Machine-learning estimates, not calculations

* Hf(0001) on B-ended Mo2B(001) (CuAl2 structure): ML-predicted r2SCAN+rVV10 (remark: this method has passed no lab check, and failed one on pairs that react) ideal work of separation 4.8 J/m^2
* orthorhombic cobalt monoboride (210)/tetragonal barium tritelluride (001) interface: ML-predicted r2SCAN+rVV10 (remark: this method failed a lab check: work of separation) ideal work of separation 1 J/m^2
* tetragonal TaRu(111)/cubic niobium nitride (100) interface: ML-predicted r2SCAN+rVV10 ideal work of separation 3.2 J/m^2
* cubic Mo₃Ga(110)/tetragonal dicobalt boride (211) interface: ML-predicted r2SCAN+rVV10 ideal work of separation 4.6 J/m^2
* cubic LaMg₃(100)/cubic palladium(110) interface: ML-predicted r2SCAN+rVV10 ideal work of separation 4.4 J/m^2
* cubic gallium nitride (110)/tetragonal InGaSb₂(100) [zincblende (110)] interface: ML-predicted r2SCAN+rVV10 ideal work of separation 1.1 J/m^2
* monoclinic Nb₂Se(100)/hexagonal molybdenum monocarbide (10-10) interface: ML-predicted r2SCAN+rVV10 ideal work of separation 2.8 J/m^2
* R-3m Sb(0001) on I4/mmm ZrH2(112): ML-predicted r2SCAN+rVV10 ideal work of separation 1.2 J/m^2